ML estimates for known or invented materials (not calculations).

[ML-r²SCAN] LaTi3O6 (P212121, #19), (001) face: ionization potential = 2.68 eV
[ML-r²SCAN] Ba2OSe (Pmmn, #59), (001) face: ionization potential = 3.75 eV
[ML-r²SCAN] ZnInPTe (R3m, #160), (11-20) face: ionization potential = 5.39 eV
[ML-r²SCAN] KCoGd2O5 (P21, #4), (100) face: ionization potential = 3.33 eV
[ML-r²SCAN+rVV10] CuInTiS3 (Cmcm, #63), (010) face: ionization potential = 4.58 eV
[ML-r²SCAN] Ra3GaN3 (Cmcm, #63), (110) face: ionization potential = 1.95 eV
[ML-r²SCAN+rVV10] K2BeGeTe4 (I-42m, #121), (110) face: ionization potential = 3.26 eV
[ML-r²SCAN] CaBiZnAsO6 (P21/m, #11), (10-1) face: ionization potential = 5.88 eV
[ML-r²SCAN+rVV10] BiY3Se6 (P21/m), (20-1) surface: ionization potential = 5.36 eV
[ML-r²SCAN] Be2Si5N8 (P21/m, #11), (100) face: ionization potential = 5.99 eV
[ML-r²SCAN+U] Rb2Ni2Si2O7 (P63/mcm, #193), (10-10) face: ionization potential = 3.93 eV
[ML-r²SCAN] caesium auride (P63/mmc, #194), (10-11) face: ionization potential = 3.21 eV
[ML-r²SCAN+rVV10] K2LiTeS2Cl (Amm2, #38), (010) face: ionization potential = 4.11 eV
[ML-r²SCAN+rVV10] Cr5O14F2 (Cm, #8), (010) face: ionization potential = 8.73 eV
[ML-r²SCAN] Mg3WN4 (P21/m, #11), (102) face: ionization potential = 4.68 eV
[ML-r²SCAN] MgAl3As3Te (Pmc21), (112) surface: ionization potential = 5.61 eV